These calculated values have been blurred a little, so none is exact.

Approximate r2SCAN meta-GGA metastable trap level Et − Ev (-1/-2) for the yttrium-gallium pair (Y_Zr–Ga_Hf) in monoclinic ordered Hf0.5Zr0.5O2 (No. 7, ordered alloy): about 0.07 eV.
The short answer is that the approximate r2SCAN meta-GGA metastable trap level Et − Ev (+2/+1) for the oxygen-oxygen pair (O_N–O_N) in wurtzite AlN is about 3.59 eV.
In the approximate HSE06 hybrid DFT description of La on Al's site next to Si on Al's site in α-Al2O3 (R-3c) (remark: some electrons of La_Al–Si_Al(-3) may be the host's own), the metastable trap level Et − Ev (-2/-3) is about 7.5 eV.
The predicted metastable trap level Et − Ev (-1/-2) for the oxygen-silicon pair (O_i–Si_Hf) in monoclinic HfO2 (No. 14), using approximate HSE06 hybrid DFT, is about 1.71 eV.
With the approximate r2SCAN meta-GGA functional, the metastable trap level Et − Ev (-2/-3) for the oxygen-silicon pair (O_i–Si_Hf) in ferroelectric orthorhombic HfO2 works out to 4.62 eV.
Within the approximate HSE06 hybrid DFT approximation, the metastable trap level Et − Ev (+1/0) for the hydrogen-nitrogen pair (H_i–N_O) in polar orthorhombic HfO2 (No. 29) takes the value about 0.40 eV.
Q: What is the approximate r2SCAN meta-GGA metastable trap level Et − Ev (-1/-2) for the phosphorus-hafnium pair (P_Si–Hf_Si) in β-Si3N4? A: 4.40 eV.
The approximate HSE06 hybrid DFT functional places the metastable trap level Et − Ev (-2/-3) for phosphorus incorporated on the silicon sublattice (P_Si) in sinoite (Si2N2O) (remark: some electrons of P_Si(-3) may be the host's own) at about 5.6 eV.
We consider the oxygen-oxygen pair (O_C–O_C) in zincblende SiC, for which the approximate r2SCAN meta-GGA metastable trap level Et − Ev (+4/+3) is about 0.41 eV.
Approximate HSE06 hybrid DFT predicts the metastable trap level Et − Ev (0/-1) for Zn on Al's site next to interstitial H in wurtzite AlN (P63mc) to be about 4.9 eV.
The value we adopt for the approximate HSE06 hybrid DFT metastable trap level Et − Ev (0/-1) of the aluminum-aluminum pair (Al_Zr–Al_Zr) in monoclinic ordered Hf0.5Zr0.5O2 (No. 7, ordered alloy) (remark: the host may rearrange around Al_Zr–Al_Zr(0)) is about 2.19 eV.
Checked the approximate r2SCAN meta-GGA metastable trap level Et − Ev (+3/+2) for the vacancy-fluorine pair (V_O–F_O) in α-SnO (No. 129) and got about 0.1 eV.
